Throughout this document, values are a machine-learned model's estimates of what the named functional would produce, not calculations or measurements. Some random noise has been added.

Applied to phosphorus at a site normally held by Si placed at the Ni3Ge-on-Si (110) interface (remark: an idealized interface), ML-estimated r²SCAN gives the interface segregation energy as -0.97 eV.
Q: What is the ML-estimated r²SCAN interfacial dopant segregation energy for the platinum interstitial at the boundary between Si (110) and a film of Cd (remark: an idealized interface)? A: about -1.6 eV.
As for an interface between Er5Si3 and SiGe (001) containing the B_i defect (remark: an idealized interface), the energy of segregation (dopant at the optimal interface site minus dopant in the semiconductor) with ML-estimated r²SCAN comes out at about -3.1 eV.
In ML-estimated r²SCAN, the segregation energy (best interface site versus semiconductor bulk, negative values favour pile-up) associated with gallium substituting for Ge at the plane of contact between Na and Ge (111) (remark: an idealized interface) is -0.1 eV.
Entry for boron on the Si sublattice at the interface of SiGe (001) with an overlayer of V5Si3 (relaxed from COD 1539602) (remark: an idealized interface): ML-estimated r²SCAN segregation energy per atom (most stable interface position minus a position inside the semiconductor) = -1.65 eV.
Within ML-estimated r²SCAN, the best-site segregation energy for one tellurium atom in place of a host Si atom where Pd2Ge meets SiGe (001) (remark: an idealized interface) comes to -1.66 eV.
According to ML-estimated r²SCAN, the segregation energy (best interface site versus semiconductor bulk, negative values favour pile-up) for PdAs2 (relaxed from COD 9012346) on Si (001) with one antimony atom in place of a host Si atom at the interface (remark: an idealized interface) equals -0.7 eV.
We consider the NbSi2/SiGe (001) interface with interstitial scandium (remark: an idealized interface), for which the ML-estimated r²SCAN interfacial dopant segregation energy is about -2.12 eV.
The entry for bismuth on the Si sublattice at the boundary between SiGe (001) and a film of NiGa (remark: an idealized interface) records the ML-estimated r²SCAN segregation energy per atom (most stable interface position minus a position inside the semiconductor) as about -1.4 eV.
Checked the ML-estimated r²SCAN segregation energy (energy change on moving the dopant from inside the semiconductor to its most stable interface site) for antimony on the Si sublattice where Zr5Ge3 meets Si (001) (remark: an idealized interface) and got -1.0 eV.
